Learned estimates of DFT results for materials that may not exist (not simulated directly):

orthorhombic GeH2KSiSr in Amm2, no. 38 by ML-r²SCAN => ρ(300 K) 38 μΩ cm
KCdGeP2 in P-1 by ML-r²SCAN+rVV10 => hole effective mass mh* 0.9 m_0
amorphous Al0.55Si0.34Y0.11O1.67 by ML-r²SCAN (remark: a learned potential made the glass) => zero-frequency dielectric constant 8
Ge4OF6 in P212121 by ML-HSE06 => electronic dielectric constant 2.9